A fitted model's guesses for real and hypothetical materials (not first-principles results):

With ML-r²SCAN+rVV10, we obtain for (TaH4)2TiP4O13 (Imm2) an electron effective mass of 6.8 m_e. With ML-r2SCAN, we obtain for weberite-type O7TaY3 (C2221) an electron effective mass of 1.57 m_e. With ML-r2SCAN, we obtain for La2CuAlO6 (Pmna) an electron effective mass of 1.84 m_e. Calculations on As4Cs2InO9Rb (P-1) with ML-r²SCAN+rVV10 yield an electron effective mass of 1.51 m_e.